Estimates from a network trained on simulations for real and hypothetical materials:

AlGaN₂(0001)–Ni₂Si interface by ML-r²SCAN -> interface energy E_int 1.99 J m-2